Surrogate-model predictions for possibly hypothetical materials (not first-principles results):

Q: What does ML-r²SCAN give for Ti2Si2Sb8P3Se15 (Amm2)?
A: The bulk elastic modulus is 22.0 GPa.

Q: What does ML-r²SCAN give for the (1-10) surface of BaMn2MgSi2O8 (P-1) (from the bulk band edges)?
A: The E_vac − E_VBM is 4.82 eV.

Q: What does ML-r²SCAN give for Cu3In4ZnAsS11 (C2/m)?
A: The E_f is -0.53 eV atom⁻¹.

Q: What does ML-r²SCAN give for a neutral F vacancy in Ra3ZrF10 (Cmcm) (F-rich)?
A: The energy of formation is 6.21 eV.

Q: What does ML-HSE give for C3S2Cl4 (P2_1/c)?
A: The estimated electronic band gap is 3.17 eV.

Q: What does ML-r²SCAN give for the (11-20) face of EuAuAs (europium gold arsenide) (P6_3/mmc)?
A: The work function φ is 3.70 eV.

Task: estimate the ML-r2SCAN with HSE06 band edges result for a Ta dopant on a Se site (Ta(Se)) in Ga2CuAsSe2 (I-4m2) (at the chemical potential limit most favorable to the defect) (remark: further charges may be stable).
Answer: defect formation enthalpy with the Fermi energy at midgap 3.28 eV

Task: estimate the ML-r²SCAN result for SbAsO2 (Cmc2_1) (absolute temperature 300 K).
Answer: phonon thermal conductivity of the isotopically pure crystal 2.67 W/mK

Task: estimate the ML-r2SCAN+rVV10 result for the (10-10) face of Tm2Te (thulium telluride) (P6_3/mmc).
Answer: surface formation energy 0.94 J m-2

Task: estimate the ML-r²SCAN result for the Ta-Nb-Rh compound TaNb6Rh2 (C2/m).
Answer: shear modulus 77 GPa

Q: What does ML-r²SCAN give for Cs4CdAs2 (R-3m)?
A: The shear modulus is 4.57 GPa.

Task: estimate the ML-r2SCAN+rVV10, quasi-harmonic to first order result for BiMn3K3As9Se18 (I4mm).
Answer: average linear CTE at room temperature (r2SCAN) 19.8 ×10⁻⁶ K⁻¹

Q: What does ML-r²SCAN give for Nb3N2 (niobium nitride) (P31m)?
A: The E_f is -1.10 eV atom⁻¹.

Task: estimate the ML-r²SCAN result for crystalline NbVC2/a-Al2O3, with 4.5 interfacial O atoms per nm² (remark: a learned potential made the glass; this method failed a lab check).
Answer: Φm,eff 4.13 eV

Task: estimate the ML-HSE result for interstitial Sb in Cs3InSb2 (Pnma) (remark: further charges may be stable).
Answer: (0/+1) level relative to the valence band maximum 0.36 eV

Q: What does ML-r2SCAN+rVV10 with HSE06 band edges give for a Bi-site vacancy (V(Bi)) in Ca-Mg-Bi compound CaMg2Bi2 (P-3m1) (remark: further charges may be stable)?
A: The (0/+1) level relative to the valence band maximum is 0.81 eV.

Q: What does ML-r2SCAN+rVV10 with HSE06 band edges give for CuAlTe2(110) with a Mg2Si(110) overlayer?
A: The valence band offset of Mg2Si with respect to CuAlTe2 is 0.60 eV.

Q: What does ML-r²SCAN give for a neutral O-site vacancy (V(O)) in MgBaAl4O8 (magnesium barium aluminum oxide) (R3m) (μ_O at the O-rich limit)?
A: The energy of formation is 6.62 eV.

Q: What does ML-r2SCAN+U give for BaDy2CoO5 (barium dysprosium cobalt oxide) (Pnma)?
A: The hole effective mass mp* is 19.2 m₀.

Q: What does ML-r²SCAN give for Tc in Au at 750 K?
A: The intergranular segregation free energy is -0.10 eV.

Task: estimate the ML-r²SCAN result for La2PdCu6Ga3 (P2/m).
Answer: plasma energy 4.22 eV

Q: What does ML-r²SCAN give for Y4Sb8PbO27 (R3m)?
A: The conduction-band effective mass is 0.46 m₀.

Q: What does ML-r2SCAN+rVV10 give for glassy Ge0.69Mg0.17Al0.14O1.76 (remark: a learned potential made the glass)?
A: The density is 3.95 g/cc.

Task: estimate the ML-HSE06 + spin-orbit coupling result for Zn0.5625Cd0.4375S/Si0.125Ge0.875 on Ge(110) (remark: this method failed a lab check).
Answer: valence band offset of Zn0.5625Cd0.4375S with respect to Si0.125Ge0.875 -2.01 eV

Task: estimate the ML-r²SCAN result for glassy P0.41N0.12O0.07H0.4 (density 1.978 g/cm³) (remark: a learned potential made the glass).
Answer: static dielectric constant ε0 7.7

Q: What does ML-r²SCAN give for ruthenium sesquisilicide (P2_1/c)?
A: The estimated electronic band gap is 0.49 eV.

Q: What does ML-r²SCAN give for the Sc-Rh-Pt compound Sc8RhPt2 (C2/m)?
A: The bulk elastic modulus is 90 GPa.

Q: What does ML-r²SCAN give for the Dy-Bi-Pt-Au compound Dy8BiPt3Au4 (Cc) (remark: 4f levels left out)?
A: The estimated electronic band gap is 0.00 eV.

Q: What does ML-r2SCAN, quasi-harmonic to first order give for Sc2BeC2 (scandium beryllium carbide) (I4/mmm)?
A: The average linear CTE at room temperature (r2SCAN) is 6.8 ×10⁻⁶ K⁻¹.

Q: What does ML-r2SCAN+rVV10 with HSE06 band edges give for single-layer PtTe2 supported on Re(10-10) (remark: this method failed a lab check)?
A: The n-SBH is 1.15 eV.

Task: estimate the ML-r²SCAN result for Re3Mo/a-ZrO2 (remark: a learned potential made the glass; this method failed a lab check).
Answer: Φm,eff 4.16 eV

Task: estimate the ML-r2SCAN+rVV10 result for Cu3Au(111) on aluminium diboride-type ScB2(10−11) (remark: this method failed a lab check).
Answer: interfacial cleavage energy 2.89 J m-2